Surrogate-model predictions

crystal & theory & remark & ideal work of separation [J/m^2] \\
\hline
RuAl(110) on Ca-ended CaSnO3(010) (orthorhombic perovskite structure) & ML-estimated r²SCAN+rVV10 & this method failed a lab check: a work of adhesion's change between two substrates & 1.15 \\
cubic LaTe (100) with a tetragonal MoSi$_{2}$ (101) overlayer & ML-estimated r²SCAN+rVV10 & - & 1.7 \\
orthorhombic MoO$_{3}$ (100) with a bcc K (100) overlayer & ML-estimated r²SCAN+rVV10 & this method failed a lab check: work of separation & 2.57 \\
cubic AlP (100) with a hexagonal LaCu$_{2}$ (10$\bar{1}$1) overlayer & ML-estimated r²SCAN+rVV10 & this method failed a lab check: work of separation & 2.06 \\
hexagonal Tm (0001) with an orthorhombic ScSi (010) overlayer & ML-estimated r²SCAN+rVV10 & - & 2.27 \\
orthorhombic Bi$_{2}$GeO$_{5}$ (100) with a cubic ZrB$_{12}$ (100) overlayer & ML-estimated r²SCAN+rVV10 & this method failed a lab check: work of separation & 2.48 \\
trigonal AgScSe$_{2}$ (0001) with a rhombohedral La$_{2}$GeI$_{2}$ (0001) overlayer & ML-estimated r²SCAN+rVV10 & - & 0.46 \\
cubic MnSe (100) with a cubic CoSi$_{2}$ (110) overlayer & ML-estimated r²SCAN+rVV10 & this method failed a lab check: work of separation & 1.33 \\